Estimates from a network trained on simulations for known or invented materials (not calculations)

ML-DFT (PBEsol) run on Zn11Pr3 [Immm] finished: ΔHf = -0.34 eV/atom
ML-r2SCAN with HSE06's shift run on amorphous Mg50Fe50 oxynitride with 40% N (remark: a learned potential made the glass; this method failed a lab check) finished: estimated optical band gap (Tauc) = 3.15 eV